| Crystal | Space group | Case | Theory | Remark | Ionization potential [eV] |
|---|---|---|---|---|---|
| monoclinic I1 O4 Pr1 Te1 | P2<sub>1</sub>/c, #14 | (11-2) facet, from the bulk band edges | ML-r²SCAN | 4f levels left out | 6.40 |
| C16H22N2O5 | P1 | (10-1) surface, from the bulk band edges | ML-r²SCAN+rVV10 | - | 5.30 |
| Ag2ZnSnS4 | I-42m | (102) surface, from the bulk band edges | ML-HSE | - | 6.32 |
| monoclinic C<sub>16</sub>H<sub>14</sub>S<sub>4</sub> | P2<sub>1</sub>/c, #14 | (010) facet, from the bulk band edges | ML-r²SCAN+rVV10 | - | 4.78 |